| Formula | Space group | Case | Method | Remark | Result |
|---|---|---|---|---|---|
| non-crystalline silicon aluminum lanthanum oxide (Si0.48Al0.48La0.04O1.74) | - | - | an ML model of a learned potential | - | dens. 2.66 g/cm³ |
| MgV4O10 | P-1 | - | ML-HSE06 | - | predicted band-gap energy 2.44 eV |
| Sc4Ni4Te | P4/nmm | - | ML-HSE06 | - | predicted band-gap energy 0.00 eV |
| Pd3Au3Al2 | P-62m | - | ML-r2SCAN | - | predicted band-gap energy 0.00 eV |
| stack of two NbPTe monolayers | - | - | ML-r²SCAN+rVV10 | this method failed a lab check | separation work 0.389 J/m2 |
| ZrTiAl4Cd2Sb8 | R-3m | Cd diffusion via vacancies, ion charge: 2, path: the easiest | ML-HSE06 on a learned potential's paths | - | migration barrier 1.08 eV |
| Pnma PdSi(111) on P63/mmc Zr2N2S(0001) | - | - | ML-r²SCAN+rVV10 with HSE06 band edges | this method failed a lab check | φ_Bn -0.09 eV |
| bilayer OsSe2 | - | - | ML-r²SCAN+rVV10 | this method failed a lab check | separation work 0.443 J/m2 |